Estimates, from a fitted model

For each compound: ML-estimated Debye θ [K]; ML-estimated thermal conductivity κ [W/m·K]; ML-estimated average atomic volume [Å³]; ML-estimated indentation hardness [GPa]
B5 Ni1 O16 Re3 is 463, 5.9, 10.3, 11.5
Ce2 Cl3 Si5 is 311, 5.5, 22, 3.86
Al20 Mn2 Yb1 is 460, 18.9, 16.5, 4.06
Al1 N2 Ti5 is 606, 20.0, 13.2, 7.9
orthorhombic Si3 Sr4 (space group Pbam) is 276, 1.28, 30, 2.84
Ca0.1Sr0.9Rh3P is 279, 14.5, 16.7, 5.6
Mg1 S3 Sr2 is 343, 3.15, 24, 2.91
B2 Eu3 N3 Ni2 is 343, 6.8, 14.2, 8.6
NiSb3 is 239, 21.3, 23, 4.18
Ru0.5Cu0.5 is 392, 47.8, 12.8, 2.43
Al6BiPd10 is 264, 14.0, 14.9, 6.0
mu-Ta6Co7 is 341, 8.1, 13.8, 15.1
Cu4 Re6 Se13 Ti3 is 203, 2.36, 21, 3.19
Er1 Sb5 is 197, 9.2, 29, 1.87
In4 Pt4 Y3 is 216, 16.4, 21, 4.62
As12 Mn4 Sm1 is 344, 2.24, 18.5, 5.5